These calculated values have been blurred a little, so none is exact

crystal & symmetry & system & theory & remark & result \\
\hline
diamond-cubic Ge & Fd-3m & Si substituting for Ge next to Sn at a Ge site & approximate HSE06 & - & complex binding energy, Si_Ge(0) + Sn_Ge(0) → Si_Ge–Sn_Ge(0) 0.19 eV \\
2H-WS2 & - & Re_W-H_i pair & approximate HSE06 & the donor level of Re_W is probably too deep & binding energy of the 0 complex 1.34 eV \\
Sc2O3 & Ia-3 & Co_int [+3], bixbyite & approximate r2SCAN & r2SCAN's barrier changed by -0.30 eV from the smaller supercell to the larger, so it may not be converged in the cell's size; At the highest saddle the closed shell isn't the lowest electronic state; If the spin changes on the way, to 2 unpaired electrons, the barrier in r2SCAN in the smaller cell could be as low as 2.16 eV; If the spin changes on the way, to 4 unpaired electrons, the barrier in r2SCAN could be as low as 2.07 eV; If the spin changes on the way, to 4 unpaired electrons, the barrier in HSE06 could be as low as 1.94 eV & activation energy for migration (in all three dimensions) 2.91 eV \\
AlN & P63mc & S on N moving with a neighbouring V_N in charge state +2, wurtzite & approximate HSE06 & The guest and the vacancy have formal charges of one sign, so they may repel, and be kept together only by the definition & long-range migration barrier (within the (0 0 1) plane) 5.05 eV \\
monoclinic ZrO2 & P21/c & single Ta atom replacing Zr and Si substituting for Zr on neighbouring sites & approximate HSE06 & - & binding energy (positive if they attract) (Si_Zr(-1) + Ta_Zr(0) → Si_Zr–Ta_Zr(-1)) -0.25 eV \\
Si-I & - & Te on Si's site next to Te on Si's site & approximate HSE06 & - & binding energy (positive if they attract) (between neutral defects) 0.83 eV \\
orthorhombic YF3 & - & Ru on interstitial sites, q = +1, unpaired electrons: 1 & approximate HSE06 & - & diffusion barrier (along [0 1 0]) 1.05 eV \\
α-quartz SiO2 & - & C replacing an O atom next to Zr in place of one Si atom & approximate HSE06 & C_O–Zr_Si(+2) may not be converged & binding energy (positive if they attract) (C_O(+2) + Zr_Si(0) → C_O–Zr_Si(+2)) 0.77 eV \\
CaF2 & Fm-3m & interstitial H adjacent to one H atom in an interstitial position & approximate HSE06 & - & binding energy (positive if they attract) (H_i(-1) + H_i(-1) → H_i–H_i(-2)) -0.2 eV \\
α-Al2O3 & - & complex of magnesium replacing an aluminum atom and a vacancy on the aluminum site & approximate HSE06 & Mg_Al–v_Al(+1) can rearrange into a lower defect; the host may rearrange around Mg_Al–v_Al(+1); Mg_Al–v_Al(0) can rearrange into a lower defect; Mg_Al–v_Al can rearrange into a lower defect & ε(+1/0) referenced to the valence band edge 0.88 eV \\
HfZrO4 & Pc & C in place of one O atom, an ordered alloy & approximate HSE06 & the host may rearrange around C_O(+4) & position of the +4/+3 level above the VBM 3.4 eV \\
c-In2O3 & - & Zr at an In site beside substitutional W on the In sublattice & approximate HSE06 & - & association energy for W_In(+3) + Zr_In(+1) → W_In–Zr_In(+4) -1.02 eV \\
GaSb & F-43m & migration of interstitial P, zinc-blende, charge +1 & approximate r2SCAN & - & migration barrier (in all three dimensions) 0.77 eV \\
ZnTe & F-43m & Mg on the Zn site paired with a Zn vacancy carrying total charge -2, zinc-blende & approximate HSE06 & - & kinetic barrier to long-range diffusion (in all three dimensions) 1.5 eV \\
monoclinic HfO2 & - & 1NN complex of Ca on the Hf sublattice with substitutional W on the Hf site & approximate HSE06 & - & CBM-referenced depth of ε(-2/-3) 0.6 eV \\
rutile SnO2 & P42/mnm & nearest-neighbor pair of a Zn_Sn substitution and F substituting for O & approximate HSE06 & - & E_B (neutral) 3.01 eV \\
bixbyite Y2O3 & - & Ge on Y's site & approximate HSE06 & some electrons of Ge_Y(-2) may be the host's own & transition level above valence band (-1/-2) 5.39 eV \\
rock-salt MgO & - & Sc_Mg substitutional defect with the Ga-on-Mg substitution as its nearest neighbour & approximate HSE06 & - & position of the 0/-1 level above the VBM 6.3 eV \\
4H-SiC & P63mc & Al on Si's site next to vanadium (V, which isn't a vacancy) on Si's site & approximate HSE06 & - & binding energy (positive if they attract) (Al_Si(-1) + vanadium_Si(0) → Al_Si–vanadium_Si(-1)) 0.23 eV \\
rhombohedral LaAlO3 & - & one Hf atom in place of a host Al atom with a single F atom replacing O as its nearest neighbour & approximate HSE06 & - & neutral binding energy -0.94 eV \\
Ga2O3 & C2/m & vacancy-mediated Al diffusion, β-phase, on Ga's site, paired with a vacancy of Ga, charge -3 & approximate HSE06 & r2SCAN's barrier changed by -0.31 eV from the smaller supercell to the larger, so it may not be converged in the cell's size & migration barrier (along [0 1 0]) 2.16 eV \\
SnO & P4/nmm & Mn on interstitial sites in charge state +2, tetragonal, unpaired electrons: 5 & approximate r2SCAN & - & migration barrier (within the (0 0 1) plane) 0.86 eV \\
zircon, ZrSiO4 & - & Be atom at an interstitial site [+2] & approximate r2SCAN & - & rate-limiting migration barrier (along [0 0 1]) 0.19 eV \\
wurtzite GaN & - & Be_Ga-Zn_Ga pair & approximate HSE06 & the host may rearrange around Be_Ga–Zn_Ga(+1) & +1/-1 thermodynamic level (from VBM) 0.68 eV \\